Properties predicted by machine learning for known or invented materials (not calculations).

ML-r2SCAN+rVV10 with HSE06 band edges gives cubic RbI(100)/cubic CdSe(110) a valence offset (film less substrate) of -0.84 eV.
ML-r2SCAN+rVV10 with HSE06 band edges predicts that Pbam Pb3O4(100) on Pnma GdScO3(100) (remark: 4f levels left out) has a valence offset (film less substrate) of 0.92 eV.
ML-r2SCAN+rVV10 with HSE06 band edges predicts that trigonal SiO2(10-10)/tetragonal SrAu2O4(110) has a valence offset (film less substrate) of -1.55 eV.
ML-r2SCAN+rVV10 with HSE06 band edges gives rhombohedral MgPSe3(0001)/tetragonal HfO2(100) a valence offset (film less substrate) of 0.12 eV.
ML-r2SCAN+rVV10 with HSE06 band edges predicts that trigonal MgBr2(0001)/trigonal La2O3(0001) has a valence offset (film less substrate) of -1.80 eV.
ML-r2SCAN+rVV10 with HSE06 band edges gives trigonal BaMg2Sb2(0001)/trigonal Ge2Sb2Te5(0001) a valence offset (film less substrate) of 0.37 eV.
ML-r2SCAN+rVV10 with HSE06 band edges predicts that P-3m1 MgBr2(0001) on F-43m GaSb(110) has a valence offset (film less substrate) of -3.37 eV.
ML-r2SCAN+rVV10 with HSE06 band edges predicts that R-3 NaBiO3(0001) on P3121 GeO2(10-10) has a valence offset (film less substrate) of 1.11 eV.
ML-r2SCAN+rVV10 with HSE06 band edges predicts that cubic ZrOS(100)/cubic KBr(110) has a valence offset (film less substrate) of 1.31 eV.
ML-r2SCAN+rVV10 with HSE06 band edges predicts that pyrite-type RuSe2(100)/tetragonal La2Pd2O5(100) has a valence offset (film less substrate) of 0.60 eV.
ML-r2SCAN+rVV10 with HSE06 band edges predicts that orthorhombic PbO(100)/cubic InSb(110) has a valence offset (film less substrate) of -1.06 eV.
ML-r2SCAN+rVV10 with HSE06 band edges predicts that TiO2(112) [I41/amd]/orthorhombic AlInN2(100) [wurtzite (11-20)] has a valence offset (film less substrate) of -1.36 eV.
ML-r2SCAN+rVV10 with HSE06 band edges gives Fm-3m GeTe(100) on C2/c Ta2O5(100) a valence offset (film less substrate) of 4.54 eV.
ML-r2SCAN+rVV10 with HSE06 band edges gives Fm-3m SrCl2(111) on Fm-3m GeTe(110) a valence offset (film less substrate) of -3.61 eV.
ML-r2SCAN+rVV10 with HSE06 band edges predicts that rock-salt MgO(100)/cubic InSb(100), lattice match 2 has a valence offset (film less substrate) of -3.17 eV.
ML-r2SCAN+rVV10 with HSE06 band edges predicts that cubic Si(100)/tetragonal BaO2(001) has a valence offset (film less substrate) of 0.88 eV.
ML-r2SCAN+rVV10 with HSE06 band edges predicts that I4122 CdAs2(110) on C2/c SrAl4O7(100) has a valence offset (film less substrate) of 3.14 eV.
ML-r2SCAN+rVV10 with HSE06 band edges predicts that trigonal BeF2(10-11)/cubic Rb2Se(111) has a valence offset (film less substrate) of -7.25 eV.
ML-r2SCAN+rVV10 with HSE06 band edges gives cubic ZnS(110)/rhombohedral NaYS2(10-14) a valence offset (film less substrate) of 0.34 eV.
ML-r2SCAN+rVV10 with HSE06 band edges predicts that P42/nmc HfO2(001) on P63/mmc BaAgSb(10-10) has a valence offset (film less substrate) of -5.23 eV.
ML-r2SCAN+rVV10 with HSE06 band edges gives rhombohedral La2GeI2(0001)/hexagonal BeO(11-20) a valence offset (film less substrate) of 3.30 eV.
ML-r2SCAN+rVV10 with HSE06 band edges gives ilmenite-type CaSnO3(01-12)/rock-salt MgO(100) a valence offset (film less substrate) of -0.46 eV.
ML-r2SCAN+rVV10 with HSE06 band edges gives cubic LaAlO3(110)/rock-salt KF(100) a valence offset (film less substrate) of 2.83 eV.
ML-r2SCAN+rVV10 with HSE06 band edges predicts that tetragonal BaTe3(100)/monoclinic AlGa3N4(010) [wurtzite (11-20)] has a valence offset (film less substrate) of 1.27 eV.
ML-r2SCAN+rVV10 with HSE06 band edges gives Fm-3m KCl(110) on Cmc21 BaMgF4(010) a valence offset (film less substrate) of 2.59 eV.
ML-r2SCAN+rVV10 with HSE06 band edges gives Fm-3m LiBr(110) on P63mc GaN(11-20) a valence offset (film less substrate) of -1.09 eV.
ML-r2SCAN+rVV10 with HSE06 band edges predicts that trigonal MgCl2(0001)/sodalite-type Ca4Al6O13(100) has a valence offset (film less substrate) of -2.75 eV.
ML-r2SCAN+rVV10 with HSE06 band edges gives cubic BaO(100)/tetragonal CuInS2(110) a valence offset (film less substrate) of -0.91 eV.
ML-r2SCAN+rVV10 with HSE06 band edges gives tetragonal BaTe2(101)/monoclinic TaON(11-1) a valence offset (film less substrate) of 2.05 eV.
ML-r2SCAN+rVV10 with HSE06 band edges predicts that PuBr3-type DyCl3(010)/trigonal CaMg2Sb2(0001) (remark: 4f levels left out) has a valence offset (film less substrate) of -4.57 eV.
ML-r2SCAN+rVV10 with HSE06 band edges gives SnSe(010) [Cmcm]/monoclinic BiO2(11-1) a valence offset (film less substrate) of 2.07 eV.
ML-r2SCAN+rVV10 with HSE06 band edges predicts that sillenite Bi12SiO20(110)/cubic CsF(100), lattice match 2 has a valence offset (film less substrate) of 1.90 eV.